MgTiO3 (space group R-3c), interstitial H by ML-HSE06 hybrid DFT (remark: further charges may be stable) → charge-state transition level (0/-1) referenced to the VBM 4.35 eV
Mg3Ga2P4 (space group Pbam, No. 55), C replacing P (C_P) by ML-r2SCAN+rVV10 with HSE06 band edges (remark: further charges may be stable) → charge-state transition level (0/-1) referenced to the VBM 0.00 eV
AgIn3P2Se2 (space group P-4m2, No. 115), antisite P on the Se sublattice (P_Se) by ML-r2SCAN+rVV10 with HSE06 band edges (remark: further charges may be stable) → charge-state transition level (0/-1) referenced to the VBM 0.63 eV
ZnSi2Te3 (space group Cc, No. 9), C replacing Te (C_Te) by ML-HSE06 hybrid DFT (remark: further charges may be stable) → charge-state transition level (0/-1) referenced to the VBM 0.15 eV
Ga2TeS2 (space group I41md, No. 109), N replacing S (N_S) by ML-r2SCAN+rVV10 with HSE06 band edges (remark: further charges may be stable) → charge-state transition level (0/-1) referenced to the VBM 0.79 eV
TlInS2 (space group I4cm, No. 108), In-site vacancy (V_In) by ML-HSE06 hybrid DFT (remark: further charges may be stable) → charge-state transition level (0/-1) referenced to the VBM 0.33 eV
Li7NbO6 (space group R3), Co on Li's site by ML-HSE06 hybrid DFT (remark: further charges may be stable) → charge-state transition level (0/-1) referenced to the VBM 4.80 eV
CaLaGa3S7 (space group P21), Mg on Ga's site by ML-HSE06 hybrid DFT (remark: further charges may be stable) → charge-state transition level (0/-1) referenced to the VBM 0.66 eV